# Output of a DFT surrogate for possibly hypothetical materials (not calculations)

- cubic SrF₂(110) on orthorhombic Bi₂S₃(100): ML-r²SCAN+rVV10 with HSE06 band edges conduction-band offset (SrF₂ minus Bi₂S₃) 4.10 eV